Predictions of a model fitted to DFT for materials that may not exist (not first-principles results)

We ran ML-r²SCAN+rVV10 on the (100) surface of YAlTe3 (space group Ama2) (from the bulk band edges) and found that its valence band maximum below the vacuum level is 5.5 eV.

We ran ML-HSE06 on hexagonal La<sub>3</sub>AgSiSe<sub>7</sub>(21-30) surface (space group P6<sub>3</sub>) (from the bulk band edges) and found that its valence band maximum below the vacuum level is 5.5 eV.

When tetragonal Mg<sub>2</sub>VO(PO<sub>4</sub>)<sub>2</sub>(310) surface (space group I4cm) (from the bulk band edges) is calculated with ML-HSE06, the valence band maximum below the vacuum level is 8.2 eV.

When orthorhombic RaSe<sub>3</sub>(010) surface (space group P2<sub>1</sub>2<sub>1</sub>2) (from the bulk band edges) is calculated with ML-r²SCAN+rVV10, the valence band maximum below the vacuum level is 5.6 eV.

We ran ML-HSE06 on monoclinic TlDy(SO<sub>4</sub>)<sub>2</sub>·H<sub>2</sub>O(010) surface (space group P2<sub>1</sub>/c) (from the bulk band edges) (remark: 4f levels left out) and found that its valence band maximum below the vacuum level is 8.1 eV.

We ran ML-r2SCAN on monoclinic LaSm<sub>3</sub>Bi<sub>4</sub>Se<sub>4</sub>O<sub>8</sub>(10-2) surface (space group C2/c) (from the bulk band edges) (remark: 4f levels left out) and found that its valence band maximum below the vacuum level is 4.9 eV.

When monoclinic FePS(001) surface (space group P2<sub>1</sub>/c) (from the bulk band edges) is calculated with ML-HSE06, the valence band maximum below the vacuum level is 6.0 eV.

When hexagonal Cs<sub>3</sub>Mo<sub>2</sub>Cl<sub>9</sub>(0001) surface (space group P6<sub>3</sub>/mmc) (from the bulk band edges) is calculated with ML-HSE06, the valence band maximum below the vacuum level is 6.1 eV.

We ran ML-r²SCAN+rVV10 on monoclinic C<sub>7</sub>H<sub>6</sub>N<sub>4</sub>Zn(10-1) surface (space group C2/c) (from the bulk band edges) and found that its valence band maximum below the vacuum level is 6.5 eV.

When orthorhombic V<sub>2</sub>HfO<sub>4</sub>(100) surface (space group Pnma) (from the bulk band edges) is calculated with ML-HSE06, the valence band maximum below the vacuum level is 3.4 eV.

We ran ML-r2SCAN on monoclinic NiV<sub>2</sub>O<sub>6</sub>(111) surface (space group C2/m) (from the bulk band edges) and found that its valence band maximum below the vacuum level is 8.1 eV.

We ran ML-HSE06 on orthorhombic Sn<sub>2</sub>GeO<sub>6</sub>(101) surface (space group Pnma) (from the bulk band edges) and found that its valence band maximum below the vacuum level is 9.0 eV.

When triclinic NaLi<sub>3</sub>GeO<sub>4</sub>(001) surface (space group P-1) (from the bulk band edges) is calculated with ML-HSE06, the valence band maximum below the vacuum level is 6.5 eV.

When orthorhombic Ta<sub>2</sub>Pt<sub>3</sub>Se<sub>8</sub>(101) surface (space group Pbam) (from the bulk band edges) is calculated with ML-HSE06, the valence band maximum below the vacuum level is 5.6 eV.

We ran ML-HSE06 on orthorhombic AlTiSe<sub>3</sub>(101) surface (space group P2<sub>1</sub>2<sub>1</sub>2<sub>1</sub>) (from the bulk band edges) and found that its valence band maximum below the vacuum level is 5.8 eV.

When tetragonal GaMoO<sub>4</sub>(211) surface (space group I4<sub>1</sub>/a) (from the bulk band edges) is calculated with ML-HSE06, the valence band maximum below the vacuum level is 6.9 eV.

We ran ML-r2SCAN on hexagonal Mg<sub>19</sub>SiN<sub>10</sub>S<sub>2</sub>(10-10) surface (space group P6<sub>3</sub>/mmc) (from the bulk band edges) and found that its valence band maximum below the vacuum level is 3.8 eV.

When monoclinic Pr<sub>3</sub>Si<sub>2</sub>S<sub>8</sub>I(111) surface (space group C2/c) (from the bulk band edges) is calculated with ML-r²SCAN+rVV10 (remark: 4f levels left out), the valence band maximum below the vacuum level is 6.4 eV.

When rhombohedral CoBiF<sub>6</sub>(25-70) surface (space group R-3) (from the bulk band edges) is calculated with ML-r²SCAN+U, the valence band maximum below the vacuum level is 8.5 eV.

We ran ML-r²SCAN+rVV10 on the (101) surface of Cu2CdGeSe4 (space group I-42m) (from the bulk band edges) and found that its valence band maximum below the vacuum level is 5.1 eV.

We ran ML-HSE06 on monoclinic SrW<sub>2</sub>O<sub>6</sub>(021) surface (space group C2/m) (from the bulk band edges) and found that its valence band maximum below the vacuum level is 5.2 eV.

When the (010) surface of Nb2Fe2BiSb (space group Pm) (from the bulk band edges) is calculated with ML-HSE06, the valence band maximum below the vacuum level is 4.4 eV.

We ran ML-HSE06 on monoclinic GeSiO<sub>4</sub>(111) surface (space group P2/c) (from the bulk band edges) and found that its valence band maximum below the vacuum level is 9.3 eV.

We ran ML-r²SCAN+U on orthorhombic perovskite YInO<sub>3</sub>(121) surface (from the bulk band edges) and found that its valence band maximum below the vacuum level is 6.8 eV.

We ran ML-r2SCAN on trigonal BaBePH(0001) surface (space group P3m1) (from the bulk band edges) and found that its valence band maximum below the vacuum level is 2.9 eV.

We ran ML-r²SCAN+rVV10 on monoclinic LuGeSe<sub>3</sub>(11-1) surface (space group P2<sub>1</sub>/c) (from the bulk band edges) and found that its valence band maximum below the vacuum level is 5.8 eV.

We ran ML-HSE06 on tetragonal GdNbO<sub>4</sub>(112) surface (from the bulk band edges) and found that its valence band maximum below the vacuum level is 8.4 eV.

We ran ML-HSE06 on orthorhombic CaNi<sub>2</sub>O<sub>3</sub>(111) surface (space group Cmmm) (from the bulk band edges) and found that its valence band maximum below the vacuum level is 5.1 eV.

We ran ML-r2SCAN on orthorhombic Cs<sub>3</sub>OsH<sub>7</sub>(113) surface (space group Fmm2) (from the bulk band edges) and found that its valence band maximum below the vacuum level is 3.2 eV.

We ran ML-HSE06 on triclinic C<sub>12</sub>H<sub>12</sub>CdI<sub>2</sub>As<sub>6</sub>(011) surface (space group P-1) (from the bulk band edges) and found that its valence band maximum below the vacuum level is 5.5 eV.

We ran ML-r²SCAN+U on orthorhombic YCrO<sub>3</sub>(121) surface (space group Pnma) (from the bulk band edges) and found that its valence band maximum below the vacuum level is 5.9 eV.

We ran ML-HSE06 on orthorhombic Tl<sub>2</sub>Se<sub>3</sub>(010) surface (space group Cmc2<sub>1</sub>) (from the bulk band edges) and found that its valence band maximum below the vacuum level is 4.6 eV.